Estimates, from a fitted model

Columns: ML-estimated bulk modulus [GPa]; ML-estimated Young's modulus [GPa]; ML-estimated heat conductivity [W/(m K)]; ML-estimated linear thermal expansion coefficient [10⁻⁶/K]; ML-estimated heat of formation [eV/atom]
Al3.88Zn0.12SiC4 = 180 280 13 7.2 -0.25
Ba2LiF5 = 58 70 2.3 25 -3.92
Cd0.68Be0.32Te = 48.1 49 2.0 7.5 -0.47
K2Ir2H14O14 = 24.7 31 1.5 25 -1.03
LiAuMo3S8 = 66 75 3.1 12 -0.79
VTe2F = 31.8 38 3.6 20 -1.12
KTaP2O8 = 28.6 63 3.0 15 -2.72
ZnSe0.45S0.55 = 72 80 8 7.5 -0.97